Estimates, from a fitted model

Columns: ML-estimated enthalpy of formation from the elements [eV atom⁻¹]; ML-estimated Debye temperature [K]; ML-estimated nanoindentation hardness [GPa]; ML-estimated incompressibility [GPa]
Mn2Ho5, -0.08 188 1.85 48.2
Se2Sr, -1.5 232 2.21 47.0
Ir2Eu2S7 (Fd-3m, #227), -1.2 266 4.62 94
VNa5GeO7, -2.2 441 3.75 56
TiH1.35Br0.15, -0.58 548 6.3 107
Fe2PHO5, -1.9 448 5.1 85
BrCdI, -0.9 132 0.442 18.6
TeFeO4, -1.4 435 7.9 111